A fitted model's guesses for possibly hypothetical materials (not first-principles results):

Within ML-r2SCAN, Ga<sub>8</sub>FeHgTe<sub>3</sub>S<sub>3</sub> in Pmmn (evaluated at temperature T = 300 K) is found to have a four phonon percent of heat carrying phonons scattering of 13.1.

CaMoO<sub>4</sub>(101) [I4<sub>1</sub>/a] grown on SrBiO<sub>3</sub>(10-1) [P2<sub>1</sub>/c] was studied in ML-r2SCAN+rVV10, where its shortest distance across equals 2.23 Å.

Within ML-r2SCAN, a-Fe<sub>65</sub>Zn<sub>12</sub>B<sub>23</sub> (remark: a learned potential made the glass) is found to have a mean bond length of 2.467 Å.

NbN(10-11) [P-6m2] on top of Ba<sub>2</sub>SnO<sub>4</sub>(001) [I4/mmm] was studied in ML-r2SCAN+rVV10 with HSE06 band edges (remark: this method failed a lab check), where its hole barrier equals 4.28 eV.

AgOI in P21/c was studied in ML-r2SCAN, where its volume equals 25.6 Å³ per atom.

LaTb<sub>2</sub>Y<sub>2</sub>TiCo<sub>4</sub> in C2/m was studied in ML-r2SCAN, where its resistivity times mean free path along best axis equals 22.3 ×10⁻¹⁶ Ω m².

Within ML-r2SCAN+rVV10, SrCa<sub>2</sub>Cl<sub>6</sub> in P-31m is found to have an estimated least direct gap with spin-orbit coupling of 6.15 eV.

Within ML-r2SCAN, AgBiP<sub>2</sub>Se<sub>6</sub> in P-1 is found to have a highest phonon frequency of 474 cm-1.

Ac<sub>2</sub>CoMnO<sub>6</sub> in C2/m was studied in ML-r2SCAN+U, where its density equals 8.96 g/cm³.

Hydrogen in an interstitial position in YSbSe<sub>3</sub> in P2<sub>1</sub>/m (growth conditions giving the lowest defect formation energy) was studied in ML-r2SCAN+rVV10 with HSE06 band edges (remark: further charges may be stable), where its formation energy with Fermi level at valence band top (charge -1) equals 2.29 eV.

FeCl in F-43m was studied in ML-r2SCAN, where its density equals 3.21 g/cm³.

Sr<sub>8</sub>PdSi<sub>2</sub>O<sub>14</sub> in C2 was studied in ML-r2SCAN, where its largest harvesting figure equals 7.33 GPa.

Within ML-r2SCAN, BaPd<sub>4</sub>F<sub>12</sub> in Im-3m is found to have a mean phonon frequency of 229 cm-1.

Within ML-r2SCAN, Y<sub>2</sub>Co<sub>9</sub>Ni<sub>4</sub>Pt<sub>9</sub> in P4/mmm is found to have an absorption of a small sphere in water (700 to 1350 nm) of 3.92 μm²/μm³.

Within ML-r2SCAN+rVV10, Ta<sub>2</sub>GaC(0001) [P6<sub>3</sub>/mmc] grown on AlF<sub>3</sub>(0001) [R-3c], coincidence cell 4 is found to have an interface dipole of -1.83 eV.

Zr<sub>7</sub>Ir<sub>2</sub>Te<sub>2</sub> in Imm2 was studied in ML-r2SCAN, where its interband ε2 (0.75 eV) equals 41.1.